A fitted model's guesses for real and hypothetical materials:

MnBr$_4$ (space group C2/c), Te substitutional on Br ($\mathrm{Te_{Br}}$) by an ML model of the study of a defect (r²SCAN+rVV10, against HSE06's band edges) (remark: further charges may be stable) => formation energy of the defect with the Fermi level at mid-gap, under growth conditions that favour it 0.97 eV
Ga$_2$Co$_2$Y$_2$O (space group Aem2) by ML-r²SCAN => bulk modulus B 100 GPa
amorphous Ta63B16Fe14La7 by ML-r²SCAN (remark: a learned potential made the glass; the modulus is about 15% above a fully relaxed glass's) => modulus of elasticity 129 GPa
ScRbO$_2$ (10-10) (space group P6$_3$/mmc) by ML-r²SCAN => E$_{surf}$ 0.59 J/m2
Y$_2$SrTe$_3$S (space group P-1), neutral missing Te atom ($\mathrm{V_{Te}}$), Te-rich by ML-r²SCAN+rVV10 => ΔE$_f$ 3.89 eV
aluminum (100)/Te$_2$SO$_7$ (010) Schottky contact, lattice match 2 by ML-r²SCAN+rVV10 with HSE06 band edges (remark: this method failed a lab check) => Schottky barrier height for electrons 1.20 eV
ZnBaAs$_2$ (space group I4/mmm) by ML-HSE => predicted VBM–CBM gap 0.00 eV
Nd2Sm2Ga4Bi4I2O17 (space group C2) by ML-r²SCAN => m$_e$* 0.53 m_0